Estimates for ideal, clean interfaces

ScSe(100) grown on SrO2(001) | surrogate r²SCAN+rVV10 (remark: this method failed a lab check: work of separation) | work of separation 2.11 J/m²
Fe4N(100) grown on NdCd(110) | surrogate r²SCAN+rVV10 | work of separation 2.97 J/m²
Cmcm CrB(010) on Fm-3m Cs2ZrCl6(100) | surrogate r²SCAN+rVV10 (remark: this method failed a lab check: work of separation) | work of separation 0.22 J/m²
cubic ZrO2(111) grown on LuVO4(100) | surrogate r²SCAN+rVV10 | work of separation 1.27 J/m²
LaGa2(0001) grown on Zr(10-11) | surrogate r²SCAN+rVV10 | work of separation 3.12 J/m²
Im-3m K(111) on Im-3m W(100) | surrogate r²SCAN+rVV10 | work of separation 0.98 J/m²
R-3m Ba3Nb2O8(01-12) on Pnma SrCO3(001) | surrogate r²SCAN+rVV10 | work of separation 0.88 J/m²
Ta2GaC(0001) grown on ThTe(110) | surrogate r²SCAN+rVV10 | work of separation 2.87 J/m²
interface between Au(111) and LiAlO2(100) | surrogate r²SCAN+rVV10 (remark: this method failed a lab check: a work of adhesion's change between two substrates) | work of separation 0.52 J/m²
Dy(10-10) grown on TiAl3(112) | surrogate r²SCAN+rVV10 | work of separation 2.39 J/m²
RuAl(110) on Zr-ended SrZrO3(010) (orthorhombic perovskite structure) | surrogate r²SCAN+rVV10 (remark: this method failed a lab check: a work of adhesion's change between two substrates) | work of separation 1.56 J/m²
Cmcm CaAg(001) on Fm-3m Fe3Si(110) | surrogate r²SCAN+rVV10 | work of separation 2.13 J/m²
Bi12GeO20(100) grown on FeSi(100) | surrogate r²SCAN+rVV10 | work of separation 1.71 J/m²
SiTe2(10-10) grown on AgCd2GaS4(100) | surrogate r²SCAN+rVV10 (remark: this method failed a lab check: work of separation) | work of separation 0.31 J/m²
NbB(111) grown on CuInS2(101) | surrogate r²SCAN+rVV10 (remark: this method failed a lab check: work of separation) | work of separation 1.92 J/m²
Pm-3m LaPd3(110) on Pna21 BiInO3(010) | surrogate r²SCAN+rVV10 (remark: this method failed a lab check: work of separation) | work of separation 2.26 J/m²
TiGa3(001) grown on tetragonal ZrO2(100) | surrogate r²SCAN+rVV10 (remark: this method failed a lab check: work of separation) | work of separation 1.65 J/m²
Ta2C(0001) grown on BaI2(100) | surrogate r²SCAN+rVV10 (remark: this method failed a lab check: work of separation) | work of separation 0.89 J/m²
NiS(11-20) grown on Be(0001) | surrogate r²SCAN+rVV10 | work of separation 1.89 J/m²
Cu3Au(111) grown on LaZn(100) | surrogate r²SCAN+rVV10 | work of separation 2.53 J/m²
Ta2B(101) grown on CdTe(111)A | surrogate r²SCAN+rVV10 (remark: this method failed a lab check: work of separation) | work of separation 1.95 J/m²
P-3m1 Ni2In3(10-10) on Im-3m Ta(110) | surrogate r²SCAN+rVV10 | work of separation 3.59 J/m²
MgAu(110) grown on Sr(10-10) | surrogate r²SCAN+rVV10 | work of separation 1.44 J/m²
NiTe2(0001) grown on Ti2GaN(0001) | surrogate r²SCAN+rVV10 | work of separation 2.96 J/m²
P63/mmc Zr3Al3C5(0001) on Pnma NiSi(001) | surrogate r²SCAN+rVV10 | work of separation 2.6 J/m²
Pd3S(111) grown on Ti(0001) | surrogate r²SCAN+rVV10 | work of separation 4.78 J/m²
P6/mmm TaB2(10-11) on R-3c Ga2O3(0001) | surrogate r²SCAN+rVV10 (remark: this method failed a lab check: work of separation) | work of separation 1.31 J/m²
Y2C(0001) grown on GaAs(110) | surrogate r²SCAN+rVV10 (remark: this method failed a lab check: work of separation) | work of separation 2.14 J/m²
P6/mmm CoSn(0001) on Pm-3m PdCu3(111) | surrogate r²SCAN+rVV10 | work of separation 3.66 J/m²
Zr3GeO8(101) grown on HfO2(011) [Pbca] | surrogate r²SCAN+rVV10 | work of separation 3.53 J/m²
Li(100) grown on RuSi(110) | surrogate r²SCAN+rVV10 (remark: this method failed a lab check: work of separation) | work of separation 2.59 J/m²
P213 RuGe(110) on Pbam Ca2SnO4(101) | surrogate r²SCAN+rVV10 | work of separation 1.25 J/m²